Crystal; Space group; Theory; Remark; Result
Ba2TaN3; C2/c; ML-r2SCAN shifted to the HSE06 gap; -; Abbe number V_d 12.4
RhBF6; P-1, No. 2; ML-r2SCAN+U; -; highest long-wavelength LO phonon frequency ω_LO 1139 cm^-1
Sc8CoZn3; P6_3mc, No. 186; ML-r²SCAN; -; universal anisotropy index A^U 0.208
Ag2BeSiS4; I-4, No. 82; ML-r2SCAN+rVV10 and r2SCAN; -; max. energy harvesting FoM 2.24 GPa
Cu2ZnGeSe4 (001) covered by CaSe (100); -; ML-r2SCAN+rVV10; -; interfacial dipole -0.83 eV
La3EuCrBiO10; C2/m; ML-r2SCANh; -; volume per atom 14.2 Å3/atom
LiTlIn4Te2Pd11; P-6m2, No. 187; ML-r²SCAN; -; product of resistivity and electron mean free path along the most favourable axis 16.8 ×10⁻¹⁶ Ω m²
Tb2FeO6; Pbam, No. 55; ML-r²SCAN; -; intensity reflection coefficient at 550 nm 24.2 %
Y2Ir3PtSb4; P-4m2, No. 115; ML-r²SCAN; -; ρ_0λ product 17.9 ×10⁻¹⁶ Ω m²
Lu3Mg2Zn24Rh4; Pnnn, No. 48; ML-r²SCAN; -; imaginary part of the dielectric constant at a wavelength of 633 nm 19.8
La8Sn3AsTe4; R-3m, No. 166; ML-r2SCAN+rVV10; -; average interband contribution to Im(ε) in the 800–2500 nm range 9.1
YMgAs2; I4/mmm, No. 139; ML-r²SCAN; -; interband contribution to ε_2 at 5 eV 10.2
Na23N8H; Pmn2_1, No. 31; ML-HSE06; -; ρ_calc 1.68 g cm⁻³
Ca3CrN4; P1, No. 1; ML-r2SCAN shifted to the HSE06 gap; -; real refractive index (589 nm) 2.73
MoRuAl2; P4mm, No. 99; ML-r²SCAN; -; C12 124 GPa
film of PtAl (111) on LaYO3 (001); -; ML-r2SCAN+rVV10 with HSE06 band edges; this method failed a lab check; barrier height Φ_Bp 3.35 eV